Estimated by a model fitted to DFT

ML-estimated r2SCAN+rVV10 gives the Nb₃Sn(100) [Pm-3n]/ScTaO₄(110) [P2/c] interface (remark: this method failed a lab check: work of separation) a work of separation of 1.53 J/m^2.
ML-estimated r2SCAN+rVV10 gives the La₃TaO₇(100) [Cmcm]/SrH₂(100) [Pnma] interface a work of separation of 0.96 J/m^2.
ML-estimated r2SCAN+rVV10 predicts that the V₂AlC(0001) [P6₃/mmc]/V₃Si(111) [Pm-3n] interface has a work of separation of 4.72 J/m^2.
ML-estimated r2SCAN+rVV10 gives the Ni(111)–Ta₂O₅(110) interface (remark: this method failed a lab check: a work of adhesion's change between two substrates) a work of separation of 1.33 J/m^2.
ML-estimated r2SCAN+rVV10 gives the W(110) [Im-3m]/CaAgP(10-10) [P-62m] interface (remark: this method failed a lab check: work of separation) a work of separation of 3.3 J/m^2.
ML-estimated r2SCAN+rVV10 predicts that the NbAs(103) [I4₁md]/V₃Sb(100) [Pm-3n] interface has a work of separation of 2.97 J/m^2.
ML-estimated r2SCAN+rVV10 predicts that the Ir₂Si(001) [Pnma]/Ca₂SnO₄(101) [Pbam] interface (remark: this method failed a lab check: work of separation) has a work of separation of 1.84 J/m^2.
ML-estimated r2SCAN+rVV10 predicts that Fm-3m HfN(100) on Fm-3m NaF(100) (remark: this method failed a lab check: work of separation) has a work of separation of 1.53 J/m^2.
ML-estimated r2SCAN+rVV10 gives the PbSe(100) [Fm-3m]/KI(100) [Fm-3m] interface a work of separation of 0.24 J/m^2.
ML-estimated r2SCAN+rVV10 predicts that P63/mmc Pt2Si3(10-10) on P-3m1 Ag2F(01-11) has a work of separation of 1.86 J/m^2.
ML-estimated r2SCAN+rVV10 predicts that the LaNi₂(100) [Fd-3m]/BaGeF₆(01-12) [R-3m] interface (remark: this method failed a lab check: work of separation) has a work of separation of 0.98 J/m^2.
ML-estimated r2SCAN+rVV10 gives the Mo(100) [Im-3m]/Bi₄Si₃O₁₂(100) [I-43d] interface (remark: this method failed a lab check: work of separation) a work of separation of 2.33 J/m^2.